P-3m1 BaMg2Bi2(0001) on Cmc21 HfGeTe4(010), fit 2 by ML-r2SCAN+rVV10 (remark: this method failed a lab check) => work of separation 0.4 J/m²
CaIn2As2O7 (R32), (10-17) surface, from the bulk band edges by ML-DFT (r2SCAN) => ionization energy 6.0 eV
beta-tungsten, isolated Hg solute atom by ML-DFT (r2SCAN) => heat of solution from its element 2.9 eV
AgBa2S4Y (C2/c) by ML-DFT (r2SCAN) => hole mass 1.0 m_e
F6FrTa (C2/c) by ML-r2SCAN+rVV10 => hole mass 25 m_e
Ba3MnSb2O9 (C2/c) by ML-r2SCAN+U => electron effective mass 0.4 electron masses
FeLiO4Si (Cmcm), neutral O vacancy, O-rich limit by ML-r2SCAN+U => formation energy 4.7 eV
cubic LaSn3 (110) on top of hexagonal BN (0001) by ML-r2SCAN+rVV10 with HSE06 band edges (remark: this method failed a lab check) => electron barrier 1.5 eV
FeGeOSe (Pca21), O vacancy, growth conditions most conducive to defect formation by ML-r2SCAN+rVV10 with HSE06 band edges (remark: further charges may be stable) => formation energy with Fermi level in mid gap 1.4 eV
3C-SiC with a Be0.5Si0.5O1.09N0.27 overlayer by ML-r2SCAN with hybrid band edges (remark: a learned potential made the glass; this method failed a lab check) => electron barrier 3.5 eV
potassium hydride (Fm-3m), 300 K by ML-DFT (r2SCAN) => isotopically pure lattice thermal conductivity 9 W/(m K)
glassy (Si0.76Ti0.24)O2 by an ML model of a learned potential => density 2.4 g/cm³
C9H20F4As4O2Si (P21) by ML-r2SCAN+rVV10 => hole mass 7 m_e
B3C2F16Li3 (P21) by ML-DFT (r2SCAN) => electron effective mass 3 electron masses
glassy silicon aluminum germanium oxide (Si0.42Al0.4Ge0.18O1.8) by ML-r2SCAN with HSE06's shift (remark: a learned potential made the glass; this method failed a lab check) => estimated Tauc gap 5.3 eV
P41212 TeO2(100) on I-42m Ag2BaGeS4(001) by ML-r2SCAN+rVV10 (remark: this method failed a lab check) => work of separation 0.4 J/m²
H2Lu3V (R-3m) by ML-DFT (r2SCAN) => plasma frequency 1.8 eV
glassy germanium indium zinc oxide (Ge0.41In0.36Zn0.23O1.59) by ML-r2SCAN+rVV10 (remark: a learned potential made the glass) => density 5.6 g/cm³
Fm-3m Ag(100) on P4/nmm ZrSiIr(001) by ML-r2SCAN+rVV10 (remark: this method failed a lab check) => work of separation 2.4 J/m²
ML PtS2/PdBi2 interface by ML-r2SCAN+rVV10 with HSE06 band edges (remark: this method failed a lab check) => electron barrier 0.6 eV
H30C36N2O7 (P-1) by ML-hybrid DFT (HSE06) => estimated band gap 2.9 eV
ScAs on In2AsP(001) by ML-DFT (r2SCAN) => interface energy 0.7 J/m²
triniobium aluminide (Pm-3n), (210)-oriented surface by ML-DFT (r2SCAN) => work function 4.1 eV
BaPRh3Sr2 (Cmc21), (100)-oriented surface by ML-DFT (r2SCAN) => work function 2.3 eV